ML estimates (not calculations):

We ran ML-HSE06 on monoclinic CsLiCdCl4 (P21/m) and found that its predicted E_g is 5.22 eV.
When LiPrGeSe3 (I-42m) is calculated with ML-HSE06 (remark: 4f levels left out), the predicted E_g is 1.43 eV.
When orthorhombic C18H12ClCu2N4S2 (Ama2) is calculated with ML-HSE06, the predicted E_g is 2.02 eV.
When CrTiTaO6 (R3m) is calculated with ML-HSE06, the predicted E_g is 3.55 eV.
We ran ML-HSE06 on tetragonal BiMnO4 (I41md) and found that its predicted E_g is 0.00 eV.
We ran ML-HSE06 on monoclinic La6CO3N2 (C2/m) and found that its predicted E_g is 0.00 eV.
When monoclinic SbIrO3 (P21/m) is calculated with ML-HSE06, the predicted E_g is 1.18 eV.
When trigonal SrPb3YbSnTe6 (P3m1) is calculated with ML-HSE06, the predicted E_g is 0.76 eV.
We ran ML-HSE06 on V9Ga3Ir8O36 (R32) and found that its predicted E_g is 1.87 eV.
When rhombohedral Bi2MgSnO6 (R3) is calculated with ML-GW (G0W0 from HSE06), the predicted E_g is 4.75 eV.
We ran ML-HSE06 on tetragonal SrWN2 (P4/mmm) and found that its predicted E_g is 0.00 eV.
When rhombohedral SrLaAlGeO6 (R3) is calculated with ML-HSE06, the predicted E_g is 5.31 eV.
We ran ML-DD-r2SCANH with spin-orbit coupling on monoclinic Be2Ge2SbAs3 (C2) and found that its predicted E_g is 0.91 eV.
When orthorhombic Ag(C5H5N)(SCN) (P212121) is calculated with ML-HSE06, the predicted E_g is 3.81 eV.
When BaAgTiTaO6 (F-43m) is calculated with ML-HSE06, the predicted E_g is 3.10 eV.
We ran ML-HSE06 on rhombohedral RbYU2O8 (R-3m) and found that its predicted E_g is 3.54 eV.